Machine-learning estimates, not calculations

With ML-predicted r2SCAN meta-GGA, we obtain for B migration by the interstitial mechanism in AlN [P63mc] (wurtzite, charge +1) a migration barrier of 1.25 eV.
Calculations on the sulfur–vacancy pair moving on the carbon sublattice in diamond-cubic C [Fd-3m, cubic] (1+ charge state) with ML-r2SCAN meta-GGA yield a migration barrier of 7.69 eV.
With ML-r2SCAN meta-GGA, we obtain for tellurium diffusing interstitially in polar orthorhombic HfO2 [Pca2_1, orthorhombic] (neutral charge state) a migration barrier of 1.14 eV.
Calculations on gold diffusing interstitially in CdTe (1+ charge state) with ML-estimated r2SCAN meta-GGA yield a migration barrier of 0.46 eV.